Crystal  Symmetry  Theory  Density of states effective mass of holes [mₑ]
Rb2KAgCl4  Cmcm  ML-r2SCAN+rVV10  7.6
K2MnIr2S6  C2/m  ML-r2SCAN  4.6
Cs3PbZn2F9  P-3m1  ML-r2SCAN  3.37
CuNpCl5  C2/c  ML-r2SCAN+rVV10  6.6